Estimates, from a fitted model

The ML-estimated polycrystalline bulk modulus of Si<sub>4</sub>Ru<sub>2</sub>O is usually quoted as 170 GPa.